Estimates from a network trained on simulations for materials that may not exist (not simulated directly).

Calculations on glassy tin germanium hafnium zinc oxide (Ge/(Sn+Ge+Hf+Zn) = 0.23, Hf/(Sn+Ge+Hf+Zn) = 0.23, Zn/(Sn+Ge+Hf+Zn) = 0.2) with ML-r2SCAN+rVV10 (remark: a learned potential made the glass) yield an energy of formation ΔE_f of -2.18 eV atom⁻¹. With ML-r2SCAN meta-GGA, we obtain for the a-SiO2/a-HfO2 interface with V–Yb oxide interlayer (cation ratio 50:50) (remark: a learned potential made the glass; this method failed a lab check; the HfO2 is largely crystalline) a V_t shift of -0.117 V. With ML-HSE06 hybrid DFT, we obtain for dolomite-type SrMgC2O6 an estimated band gap of 6.99 eV. With ML-r2SCAN+U, we obtain for a neutral O-site vacancy (V_O) in Mg4ScFe3P4O16 in Pm (at the O-rich extreme) an E_form of 4.92 eV. With ML-HSE06+SOC, we obtain for In0.8125Al0.1875As/AlP0.3125Sb0.6875 on GaSb(001) (remark: this method failed a lab check) a valence band offset E_v(In0.8125Al0.1875As) − E_v(AlP0.3125Sb0.6875) of -0.14 eV. Calculations on an Ag-site vacancy (V_Ag) in LaZnAgTe3 in Cm with ML-HSE06 hybrid DFT (remark: further charges may be stable) yield a (0/-) defect level above the top of the valence band of 0.01 eV. With ML-r2SCAN+rVV10, we obtain for tetragonal Cu2ZnSnSe4(100) deposited on tetragonal BaTiO3(100) (remark: this method failed a lab check) an interfacial work of separation of 0.36 J m-2. With ML-r2SCAN+rVV10 with HSE06 band edges, we obtain for Mg replacing Ca (Mg_Ca) in Ca9As2S6 in Pnma (remark: further charges may be stable) a (+/0) defect level above the top of the valence band of 0.01 eV.